Approximate values: calculated results with some random noise added.

We consider GeSe on PtSe2, for which the approximate r2SCAN+rVV10 with HSE06 band edges CBO (GeSe − PtSe2) is about 0.48 eV.
Here the CBO (WS2 − WSi2N4) for a bilayer with WS2 on top of WSi2N4 is given by approximate r2SCAN+rVV10 with HSE06 band edges as -0.95 eV.
Within the approximate r2SCAN+rVV10 with HSE06 band edges approximation, the CBO (SnS − MoSSe) for a bilayer with SnS on top of MoSSe takes the value about 0.68 eV.
Approximate r2SCAN+rVV10 with HSE06 band edges CBO (PtTeS − WSe2) for a bilayer with PtTeS on top of WSe2 (remark: unreliable, as it has next to no gap): -1.35 eV.
For a bilayer with Mo0.25W0.75Te2 on top of MoSTe, the approximate r2SCAN+rVV10 with HSE06 band edges CBO (Mo0.25W0.75Te2 − MoSTe) is -0.8 eV.
